Machine-learning estimates for real and hypothetical materials:

Within ML-DFT-r2SCAN, Zn3Ag5Ge2Pt10Au6 [P2/m] is found to have an electronic DOS at the Fermi energy of 0.31 per eV per atom. Within ML-DFT-r2SCAN, LaMnAl3 [I4mm] is found to have an electronic DOS at the Fermi energy of 0.43 per eV per atom. Within ML-DFT-r2SCAN, AuSn4 [Ccce] is found to have an electronic DOS at the Fermi energy of 0.42 per eV per atom. Within ML-DFT-r2SCAN, BaSr2Au8Zn3 [C2/m] is found to have an electronic DOS at the Fermi energy of 0.35 per eV per atom. Ti4Ni3Ga [Pmm2] was studied in ML-DFT-r2SCAN, where its electronic DOS at the Fermi energy equals 0.70 per eV per atom. Ba9GaMo6As13 [P-6m2] was studied in ML-DFT-r2SCAN, where its electronic DOS at the Fermi energy equals 0.34 per eV per atom. Nb2Mn3Pt [R-3m] was studied in ML-DFT-r2SCAN, where its electronic DOS at the Fermi energy equals 0.8 per eV per atom. Ba2Au2Ga [C2/m] was studied in ML-DFT-r2SCAN, where its electronic DOS at the Fermi energy equals 0.69 per eV per atom. Within ML-DFT-r2SCAN, Mg2Ni4Si3 [Cmce] is found to have an electronic DOS at the Fermi energy of 0.42 per eV per atom. Within ML-DFT-r2SCAN, Mg2Pt3Au2 [C2/m] is found to have an electronic DOS at the Fermi energy of 0.39 per eV per atom. CaMgPd2Nb [I-4m2] was studied in ML-DFT-r2SCAN, where its electronic DOS at the Fermi energy equals 0.7 per eV per atom. Ce2AsS [P1] was studied in ML-r2SCAN+rVV10, where its electronic DOS at the Fermi energy equals 0.8 per eV per atom. Within ML-DFT-r2SCAN, Y2RhMg [Fm-3m] is found to have an electronic DOS at the Fermi energy of 0.66 per eV per atom. Within ML-DFT-r2SCAN, Ca2Au3InAl4 [P-4m2] is found to have an electronic DOS at the Fermi energy of 0.40 per eV per atom. Within ML-DFT-r2SCAN, Ge4P3Zn [C2/m] is found to have an electronic DOS at the Fermi energy of 0.09 per eV per atom. MgCu5Zn7 [Imm2] was studied in ML-DFT-r2SCAN, where its electronic DOS at the Fermi energy equals 0.25 per eV per atom. CaAu2Ga2 [I4/mmm] was studied in ML-DFT-r2SCAN, where its electronic DOS at the Fermi energy equals 0.43 per eV per atom. Within ML-r2SCAN+rVV10, Mg7Ti2SiSn7S12 [P3m1] is found to have an electronic DOS at the Fermi energy of 0.15 per eV per atom. SrYTiIn [P4mm] was studied in ML-DFT-r2SCAN, where its electronic DOS at the Fermi energy equals 0.53 per eV per atom. La3Hf5Zn10Ag4Au2 [P1] was studied in ML-DFT-r2SCAN, where its electronic DOS at the Fermi energy equals 0.58 per eV per atom. LaCoNi2 [R-3m] was studied in ML-DFT-r2SCAN, where its electronic DOS at the Fermi energy equals 0.64 per eV per atom. LaCu2Sb [Fm-3m] was studied in ML-DFT-r2SCAN, where its electronic DOS at the Fermi energy equals 0.17 per eV per atom. Within ML-r2SCAN+rVV10, La6In3YTe2 [C2/m] is found to have an electronic DOS at the Fermi energy of 0.64 per eV per atom. ordered LaAl1.5In2.5 [Cmc21] was studied in ML-DFT-r2SCAN, where its electronic DOS at the Fermi energy equals 0.36 per eV per atom. Within ML-DFT-r2SCAN, Ni9AlGa2 [Cmce] is found to have an electronic DOS at the Fermi energy of 0.59 per eV per atom. Within ML-DFT-r2SCAN, Mg4AuBi [Pmc21] is found to have an electronic DOS at the Fermi energy of 0.23 per eV per atom. K2CuCoF6 [P4/mmm] was studied in ML-r2SCAN+U, where its electronic DOS at the Fermi energy equals 0.11 per eV per atom. Within ML-DFT-r2SCAN, BaCu2Ga2 [C2/m] is found to have an electronic DOS at the Fermi energy of 0.43 per eV per atom. Tb6Ag7Cr16 [Fm-3m] was studied in ML-DFT-r2SCAN, where its electronic DOS at the Fermi energy equals 0.43 per eV per atom. Ba3ScVCuPd2Au [Imm2] was studied in ML-DFT-r2SCAN, where its electronic DOS at the Fermi energy equals 0.62 per eV per atom. Within ML-DFT-r2SCAN, ScTiRhGa [P4mm] is found to have an electronic DOS at the Fermi energy of 0.67 per eV per atom. V2InAg2Se6 [P-1] was studied in ML-DFT-r2SCAN, where its electronic DOS at the Fermi energy equals 0.13 per eV per atom.